Approximate values from a learned model for possibly hypothetical materials (not calculations):

Task: estimate the ML-r²SCAN result for Sr4SbPO (I4mm).
Answer: max. energy harvesting FoM 0.43 GPa

Q: What does ML-r²SCAN+rVV10 and r²SCAN give for Li2GaAlSe4 (Amm2)?
A: The max. energy harvesting FoM is 0.52 GPa.

Task: estimate the ML-r²SCAN+rVV10 and r²SCAN result for MgScGaS4 (I-4).
Answer: max. energy harvesting FoM 1.19 GPa

Task: estimate the ML-r²SCAN+U and HSE06 result for SrCa3Mn2O8 (P4mm).
Answer: max. energy harvesting FoM 0.36 GPa

Task: estimate the ML-r²SCAN+U and HSE06 result for UTiNbCr3O12 (C2).
Answer: max. energy harvesting FoM 3.26 GPa

Q: What does ML-r²SCAN give for VCoSn (F-43m)?
A: The max. energy harvesting FoM is 28.36 GPa.

Task: estimate the ML-r²SCAN result for MgAg2SnS4 (P3121).
Answer: max. energy harvesting FoM 1.95 GPa

Q: What does ML-r²SCAN give for KNaLa2S4 (Cmc21)?
A: The max. energy harvesting FoM is 0.55 GPa.